Crystal & Space group & Case & Functional & Phonon thermal diffusivity [mm²/s] \\
\hline
O$_{2}$S$_{5}$Se$_{10}$Te$_{3}$Zn$_{20}$ & I-42m, tetragonal & at a temperature of 300 K & ML-r2SCAN+rVV10 & 4.0 \\
ordered Sr$_{0.75}$Ca$_{0.25}$B$_{2}$C$_{2}$ & R-3m, rhombohedral & at a temperature of 300 K & ML-DFT (r2SCAN) & 12.7 \\
CaF$_{2}$MnO$_{8}$P$_{2}$V & P-1, triclinic & at a temperature of 300 K & ML-r2SCAN+U & 1.24 \\
Mg2Zn2In6Se13 & Cc & at 300 K & ML-r2SCAN+rVV10 & 2.03 \\
Na2GaAlSe4 & I-4 & at 300 K & ML-r2SCAN+rVV10 & 0.81 \\
Sr5Sn2As6 & Pbam & at 300 K & ML-r2SCAN+rVV10 & 1.45 \\
sodium lithium aluminum fluoride Na$_{2}$LiAlF$_{6}$ & Fm-3m, cubic & at a temperature of 300 K & ML-DFT (r2SCAN) & 0.68 \\
CdCu$_{2}$GeSeTe$_{3}$ & P2, monoclinic & at a temperature of 300 K & ML-DFT (r2SCAN) & 2.51 \\